Within ML-DFT (r2SCAN), GdSBi (#62) is found to have a Young's modulus of 89 GPa. Within ML-DFT (r2SCAN), Ta6Ga3Mo2C (#111) is found to have a Debye temperature of 368 K. Y2Ni4AlIn3 (#115) was studied in ML-DFT (r2SCAN), where its states at Fermi level equals 0.68 per eV per atom. Within ML-r²SCAN+rVV10, KRb2Cd2Cl7 (#1) is found to have a density of 3.26 g/cm³. Within ML-DFT (r2SCAN), Hf2NpTa2C5 (R-3m) is found to have a largest spin moment within a sphere of 2.54 μB. Within ML-hybrid DFT (HSE06), Tl2(SeH)Br (#11) is found to have an estimated least direct gap with spin-orbit coupling of 1.87 eV. Tb4Cu4Si6Ni6Pd (P-3m1) was studied in ML-DFT (r2SCAN), where its sunlight absorbed by an opaque piece equals 40.6 %. NiTc2O8 (C2/m) was studied in ML-r²SCAN+U, where its distance to the next valence band of its spin equals 0.046 eV. Ba6IrO (P-31m) was studied in ML-r²SCAN+rVV10, where its cohesive energy with spin-orbit coupling equals 3.57 eV/atom. NaMgSb (P63/mmc) was studied in ML-r²SCAN shifted to the HSE06 gap, where its efficiency of an ideal solar cell 0.5 μm thick by direct absorption equals 21.4 %. Within ML-DFT (r2SCAN), La2CuZn7 (P-4m2) is found to have a least unscreened plasma energy over polarisations of 3.58 eV. Within ML-DFT (r2SCAN), Y3Al4Ga6Cu10Pt (#71) is found to have a plasmonic quality −ε1/ε2 at 633 nm of 0.25.